Surrogate-model predictions

formula & system & method & remark & +3/+1 level, VBM-referenced [eV] \\
\hline
ferroelectric orthorhombic HfO2 & nearest-neighbour configuration of N occupying one O site and Hf occupying one O site & ML-HSE06 & shallow levels aren't counted & 3.48 \\